Within ML-r2SCAN with HSE06 band edges, the Br_O defect in O5 Si1 Y2 (space group C2/c) (in the growth environment that most promotes this defect) (remark: further charges may be stable) is found to have a charge-state 0 formation energy (E_F at the VB maximum) of 3.5 eV. Within ML-r2SCAN+rVV10 with HSE06 band edges, the Ce_K defect in Ga1 In3 K4 P4 (space group Pm) (in the growth environment that most promotes this defect) (remark: further charges may be stable) is found to have a charge-state 0 formation energy (E_F at the VB maximum) of 1.8 eV. Within ML-r2SCAN with HSE06 band edges, the Ga_i defect in As1 Ga1 (space group F-43m) (in the growth environment that most promotes this defect) (remark: further charges may be stable) is found to have a charge-state 0 formation energy (E_F at the VB maximum) of 3.4 eV. Within ML-r2SCAN+rVV10 with HSE06 band edges, Mn on Mg's site in MgHgTe2 (space group I-42d) (in the growth that favours it most) (remark: further charges may be stable) is found to have a charge-state 0 formation energy (E_F at the VB maximum) of -0.1 eV. Within ML-r2SCAN with HSE06 band edges, the Pb_Bi defect in Bi1 Cs5 Mo4 O16 (space group C2/c) (in the growth environment that most promotes this defect) (remark: further charges may be stable) is found to have a charge-state 0 formation energy (E_F at the VB maximum) of 0.7 eV. The Al_Si defect in Ca1 Mg1 O6 Si2 (space group C2/c) (in the growth environment that most promotes this defect) was studied in ML-r2SCAN with HSE06 band edges (remark: further charges may be stable), where its charge-state 0 formation energy (E_F at the VB maximum) equals 2.1 eV. Within ML-r2SCAN+rVV10 with HSE06 band edges, the F_Se defect in Al2 Bi1 Se4 (space group P4/nnc) (in the growth environment that most promotes this defect) (remark: further charges may be stable) is found to have a charge-state 0 formation energy (E_F at the VB maximum) of 1.9 eV. Within ML-r2SCAN with HSE06 band edges, the Tb_i defect in Ga2 O9 Tb4 (space group P21/c) (in the growth environment that most promotes this defect) (remark: further charges may be stable) is found to have a charge-state 0 formation energy (E_F at the VB maximum) of 6.0 eV. C on N's site in MgGaSiN3 (space group Cc) (in the growth that favours it most) was studied in ML-r2SCAN with HSE06 band edges (remark: further charges may be stable), where its charge-state 0 formation energy (E_F at the VB maximum) equals 2.4 eV. Within ML-r2SCAN with HSE06 band edges, Sm on Tb's site in TbPO4 (space group I41/amd) (in the growth that favours it most) (remark: further charges may be stable) is found to have a charge-state 0 formation energy (E_F at the VB maximum) of 0.2 eV. Within ML-r2SCAN with HSE06 band edges, the Mg_Cu defect in Cu1 Ga1 Se4 Zn2 (space group I-42m) (in the growth environment that most promotes this defect) (remark: further charges may be stable) is found to have a charge-state 0 formation energy (E_F at the VB maximum) of 1.2 eV. The H_i defect in As1 S2 Sb2 (space group C2/m) (in the growth environment that most promotes this defect) was studied in ML-r2SCAN+rVV10 with HSE06 band edges (remark: further charges may be stable), where its charge-state 0 formation energy (E_F at the VB maximum) equals 1.5 eV. Within ML-r2SCAN with HSE06 band edges, the O_Te defect in O2 Sc2 Te1 (space group I4/mmm) (in the growth environment that most promotes this defect) (remark: further charges may be stable) is found to have a charge-state 0 formation energy (E_F at the VB maximum) of 1.8 eV. Within ML-r2SCAN with HSE06 band edges, the Mg_Cu defect in Cu1 In3 Se7 Si1 (space group P63) (in the growth environment that most promotes this defect) (remark: further charges may be stable) is found to have a charge-state 0 formation energy (E_F at the VB maximum) of 1.0 eV. Within ML-r2SCAN with HSE06 band edges, the Ni_V defect in Ca2 O7 V2 (space group C2/m) (in the growth environment that most promotes this defect) (remark: further charges may be stable) is found to have a charge-state 0 formation energy (E_F at the VB maximum) of 4.0 eV. Within ML-r2SCAN with HSE06 band edges, Ga on Ti's site in La2TiO5 (space group Pnma) (in the growth that favours it most) (remark: further charges may be stable) is found to have a charge-state 0 formation energy (E_F at the VB maximum) of 1.4 eV. Within ML-r2SCAN with HSE06 band edges, the H_i defect in Er1 I1 Mo1 O4 (space group C2/m) (in the growth environment that most promotes this defect) (remark: further charges may be stable) is found to have a charge-state 0 formation energy (E_F at the VB maximum) of 1.5 eV. Within ML-r2SCAN with HSE06 band edges, the Co_Pb defect in Hf1 O7 Pb1 Si2 (space group C2) (in the growth environment that most promotes this defect) (remark: further charges may be stable) is found to have a charge-state 0 formation energy (E_F at the VB maximum) of 0.9 eV. The B_Te defect in B2 Cu2 S3 Te1 (space group C2) (in the growth environment that most promotes this defect) was studied in ML-r2SCAN+rVV10 with HSE06 band edges (remark: further charges may be stable), where its charge-state 0 formation energy (E_F at the VB maximum) equals 2.8 eV. Within ML-r2SCAN with HSE06 band edges, the Be_Al defect in Al1 Be1 La3 S7 (space group P63) (in the growth environment that most promotes this defect) (remark: further charges may be stable) is found to have a charge-state 0 formation energy (E_F at the VB maximum) of 1.3 eV. Within ML-r2SCAN+rVV10 with HSE06 band edges, the Al_Mg defect in Mg1 Te1 (space group P63/mmc) (in the growth environment that most promotes this defect) (remark: further charges may be stable) is found to have a charge-state 0 formation energy (E_F at the VB maximum) of 1.0 eV. Interstitial H in HgCdS2 (space group Pna21) (in the growth that favours it most) was studied in ML-r2SCAN+rVV10 with HSE06 band edges (remark: further charges may be stable), where its charge-state 0 formation energy (E_F at the VB maximum) equals 1.4 eV. As on Sr's site in Ba4SrAs4 (space group Cmce) (in the growth that favours it most) was studied in ML-r2SCAN with HSE06 band edges (remark: further charges may be stable), where its charge-state 0 formation energy (E_F at the VB maximum) equals 1.6 eV. Li on S's site in B4As3S4 (space group P312) (in the growth that favours it most) was studied in ML-r2SCAN with HSE06 band edges (remark: further charges may be stable), where its charge-state 0 formation energy (E_F at the VB maximum) equals 2.4 eV. The W_Re defect in In1 N4 Re1 Sr2 (space group P-1) (in the growth environment that most promotes this defect) was studied in ML-r2SCAN with HSE06 band edges (remark: further charges may be stable), where its charge-state 0 formation energy (E_F at the VB maximum) equals 1.2 eV. Within ML-r2SCAN with HSE06 band edges, the Se_N defect in Mg4 N12 P6 Se1 (space group I-43m) (in the growth environment that most promotes this defect) (remark: further charges may be stable) is found to have a charge-state 0 formation energy (E_F at the VB maximum) of 4.3 eV. The Au_O defect in O2 Po1 (space group R-3) (in the growth environment that most promotes this defect) was studied in ML-r2SCAN with HSE06 band edges (remark: further charges may be stable), where its charge-state 0 formation energy (E_F at the VB maximum) equals 3.1 eV. Within ML-r2SCAN with HSE06 band edges, Tm on Zn's site in Zn2SnGeP4 (space group I-4) (in the growth that favours it most) (remark: further charges may be stable) is found to have a charge-state 0 formation energy (E_F at the VB maximum) of 2.9 eV. The Si_Sb defect in Ni1 Sb2 Si1 (space group I-42d) (in the growth environment that most promotes this defect) was studied in ML-r2SCAN+rVV10 with HSE06 band edges (remark: further charges may be stable), where its charge-state 0 formation energy (E_F at the VB maximum) equals 0.8 eV. The Sc_i defect in Al1 O3 Sc1 (space group Pna21) (in the growth environment that most promotes this defect) was studied in ML-r2SCAN with HSE06 band edges (remark: further charges may be stable), where its charge-state 0 formation energy (E_F at the VB maximum) equals 7.1 eV. The F_S defect in Mg1 S2 Zn1 (space group I-42d) (in the growth environment that most promotes this defect) was studied in ML-r2SCAN+rVV10 with HSE06 band edges (remark: further charges may be stable), where its charge-state 0 formation energy (E_F at the VB maximum) equals 2.3 eV.